- melt-quenched amorphous As45Sb20Te25Se10: an ML model of a learned potential ρ 5.35 g cm⁻³
- Sr2NiMoO6 in Fm-3m: ML-r2SCAN+U, with HSE06's ε∞ static dielectric constant ε_0 24.3
- AgScP2S6 in P-31c, H interstitial (H_i), under the most favorable growth conditions for the defect: ML-r2SCAN+rVV10 with HSE06 band edges (remark: further charges may be stable) defect formation energy at mid-gap 1.56 eV
- Na15W4O20 in P-1, neutral Na-site vacancy (V_Na), μ_Na at the Na-rich limit: ML-r2SCAN meta-GGA defect formation energy 2.88 eV